AgZnInTe3 [Cm], Zn on Ag's site by ML-r²SCAN+rVV10 with HSE06 band edges (remark: further charges may be stable) -> transition level above valence band (+1/0) 1.0 eV
Cr$_7$Cu$_3$WO$_{13}$ [P4$_1$2$_1$2] by ML-r²SCAN+U -> mean linear thermal expansion at 300 K 6 ppm/K